Task: estimate the ML-r2SCAN meta-GGA result for orthorhombic Ba4W3Se7 (Pmc2_1, #26).
Answer: modulus of elasticity in shear 22.5 GPa

Task: estimate the ML-r²SCAN+rVV10 result for In3N2 (P1).
Answer: modulus of elasticity in shear 38.8 GPa

Q: What does ML-r2SCAN meta-GGA give for hexagonal Sr7H12Cl2 (P-6, #174)?
A: The modulus of elasticity in shear is 29.4 GPa.

Task: estimate the ML-r2SCAN meta-GGA result for orthorhombic CuAuAl2 (Cmcm, #63).
Answer: modulus of elasticity in shear 49.1 GPa

Task: estimate the ML-r2SCAN meta-GGA result for tetragonal Sr4Fe6Ni3WO22 (I-4, #82).
Answer: modulus of elasticity in shear 48.7 GPa

Task: estimate the ML-r²SCAN+rVV10 result for La4Tl4Te7Se (R-3m).
Answer: modulus of elasticity in shear 18.3 GPa

Task: estimate the ML-r2SCAN meta-GGA result for hexagonal BaIn2O4 (P6_322, #182).
Answer: modulus of elasticity in shear 25.6 GPa

Task: estimate the ML-r2SCAN meta-GGA result for orthorhombic Ba2Ra2ZrO6 (Pmn2_1, #31).
Answer: modulus of elasticity in shear 28.1 GPa

Task: estimate the ML-r2SCAN meta-GGA result for monoclinic BaSi7N10 (Pc, #7).
Answer: modulus of elasticity in shear 115 GPa

Q: What does ML-r2SCAN meta-GGA give for Hf2CuP (P21/m)?
A: The modulus of elasticity in shear is 98 GPa.

Q: What does ML-r²SCAN+rVV10 give for Li2Mo3S4 (R-3)?
A: The modulus of elasticity in shear is 39.2 GPa.

Task: estimate the ML-r2SCAN meta-GGA result for tetragonal Ba5Pb3 (I4/mcm, #140).
Answer: modulus of elasticity in shear 12.4 GPa

Task: estimate the ML-r2SCAN meta-GGA result for orthorhombic Sc5CdC2 (Immm, #71).
Answer: modulus of elasticity in shear 58 GPa

Q: What does ML-r2SCAN meta-GGA give for monoclinic ordered Sr0.25Ca0.75SeF6 (Cm, #8)?
A: The modulus of elasticity in shear is 12.9 GPa.

Q: What does ML-r2SCAN meta-GGA give for orthorhombic Ba2PdSn3 (Fmmm, #69)?
A: The modulus of elasticity in shear is 22.3 GPa.

Task: estimate the ML-r2SCAN meta-GGA result for tetragonal ZnNbMo2 (P4/mmm, #123).
Answer: modulus of elasticity in shear 76 GPa

Q: What does ML-r2SCAN meta-GGA give for tetragonal Zr9Fe2Al (P4/mmm, #123)?
A: The modulus of elasticity in shear is 42.8 GPa.

Q: What does ML-r²SCAN+rVV10 give for tetragonal La2Zn (I4/mmm, #139)?
A: The modulus of elasticity in shear is 23.6 GPa.

Task: estimate the ML-r2SCAN meta-GGA result for Zr2Ga2In (P4/mbm).
Answer: modulus of elasticity in shear 68 GPa

Q: What does ML-r2SCAN meta-GGA give for La2Lu7Cd2BC5 (P3m1)?
A: The modulus of elasticity in shear is 41.2 GPa.

Task: estimate the ML-r²SCAN+U result for orthorhombic MgFe2O6 (Amm2, #38).
Answer: modulus of elasticity in shear 63 GPa

Task: estimate the ML-r2SCAN meta-GGA result for hexagonal LiBa2Zr(PO4)3 (P6_3, #173).
Answer: modulus of elasticity in shear 34.4 GPa

Q: What does ML-r2SCAN meta-GGA give for cubic Cd4B6O13 (I-43m, #217)?
A: The modulus of elasticity in shear is 71 GPa.

Task: estimate the ML-r²SCAN+U result for triclinic CaSrFeAlO5 (P-1, #2).
Answer: modulus of elasticity in shear 56 GPa